Estimated by a model fitted to DFT

ML-estimated r2SCAN+rVV10 gives tetragonal Ta2Ni (211)/fcc gold (110) a work per unit area to separate the interface into two free surfaces of 3.84 J m-2.
ML-estimated r2SCAN+rVV10 predicts that a film of hafnium (0001) on O-ended PtCoO2 (01−11) (delafossite type) (remark: this method has passed no lab check, and failed one on pairs that react) has a reversible work per unit area to separate the interface into two free surfaces of 5.38 J m-2.
ML-estimated r2SCAN+rVV10 predicts that L21 Co2MnAl (110)/cubic yttrium monoselenide (100) has a work per unit area to separate the interface into two free surfaces of 1.86 J m-2.
ML-estimated r2SCAN+rVV10 gives rhombohedral nickel(II) sulfide (11-20)/D022 NbGa3 (001) a work per unit area to separate the interface into two free surfaces of 2.31 J m-2.
ML-estimated r2SCAN+rVV10 predicts that β′-NbRu (101)/rock-salt magnesium oxide (100) (remark: this method failed a lab check: work of separation) has a work per unit area to separate the interface into two free surfaces of 1.63 J m-2.
ML-estimated r2SCAN+rVV10 predicts that cubic LaMg (110)/hexagonal titanium monoselenide (10-10) has a work per unit area to separate the interface into two free surfaces of 1.57 J m-2.
ML-estimated r2SCAN+rVV10 predicts that orthorhombic CaAg (111)/cubic LaZn (111) has a work per unit area to separate the interface into two free surfaces of 1.55 J m-2.
ML-estimated r2SCAN+rVV10 predicts that cubic iron (110)/orthorhombic cobalt digermanide (110) has a work per unit area to separate the interface into two free surfaces of 3.7 J m-2.
ML-estimated r2SCAN+rVV10 predicts that monoclinic Ba2ZnO3 (001)/rock-salt lithium fluoride (100) has a work per unit area to separate the interface into two free surfaces of 0.53 J m-2.
ML-estimated r2SCAN+rVV10 predicts that fcc nickel (100)/monoclinic indium tantalate (11-1) (remark: this method failed a lab check: work of separation) has a work per unit area to separate the interface into two free surfaces of 1.73 J m-2.
ML-estimated r2SCAN+rVV10 gives monoclinic bismuth diselenide (100)/cubic rubidium bromide (110) a work per unit area to separate the interface into two free surfaces of 0.36 J m-2.
ML-estimated r2SCAN+rVV10 gives fcc gold (100)/hexagonal Y5Ge3 (0001) a work per unit area to separate the interface into two free surfaces of 3.38 J m-2.
ML-estimated r2SCAN+rVV10 predicts that fcc platinum (110)/fcc palladium (110) has a work per unit area to separate the interface into two free surfaces of 4.77 J m-2.
ML-estimated r2SCAN+rVV10 predicts that P42/mnm IrO2(101) on Pbcn W2C(010) has a work per unit area to separate the interface into two free surfaces of 4.36 J m-2.
ML-estimated r2SCAN+rVV10 gives tetragonal TiGa3 (001)/hexagonal ZrNi3 (10-10) a work per unit area to separate the interface into two free surfaces of 3.98 J m-2.
ML-estimated r2SCAN+rVV10 gives P4/mmm PdHg(101) on P63/mmc Nb2AlC(10-10) a work per unit area to separate the interface into two free surfaces of 1.93 J m-2.